ML-r2SCAN+rVV10 predicts that Pmc21 ScAlN2(110) [wurtzite (10-10)] on P-4m2 AlInAs2(100) [zincblende (110)] has an interfacial dipole of -1.98 eV.
ML-r2SCAN+rVV10 predicts that trigonal MgBe2N2(10-11)/rhombohedral In6WO12(11-20) has an interfacial dipole of 0.09 eV.
ML-r2SCAN+rVV10 predicts that cubic nickel monoaluminide (110)/cubic lithium telluride (110), coincidence cell 3 has an interfacial dipole of 1.30 eV.
ML-r2SCAN+rVV10 gives cubic strontium manganite (110)/trigonal silica(01-11) an interfacial dipole of -1.87 eV.
ML-r2SCAN+rVV10 gives cubic calcium sulfide (100)/orthorhombic thallium iodide (010) an interfacial dipole of -0.18 eV.
ML-r2SCAN+rVV10 predicts that R-3m AgScO2(0001) on Fm-3m Rb2O(110), fit 3 has an interfacial dipole of 1.24 eV.
ML-r2SCAN+rVV10 predicts that AlB2-type ThNi2(10-10)/M'-GdTaO4(001) has an interfacial dipole of 0.06 eV.
ML-r2SCAN+rVV10 gives brownmillerite barium indate (100)/rhombohedral RbHoSe2(10-11) an interfacial dipole of 1.60 eV.
ML-r2SCAN+rVV10 predicts that titanium disilicide (111) [Fddd]/orthorhombic potassium niobate (010) has an interfacial dipole of 0.52 eV.
ML-r2SCAN+rVV10 gives cubic barium sulfide (100)/c-BN(100) an interfacial dipole of -2.05 eV.
ML-r2SCAN+rVV10 predicts that cubic copper(I) iodide (110)/monoclinic bismuth vanadate (010) has an interfacial dipole of -0.16 eV.
ML-r2SCAN+rVV10 gives orthorhombic bismuth vanadate (010)/rhombohedral Sb2Te2Se(0001) an interfacial dipole of 0.41 eV.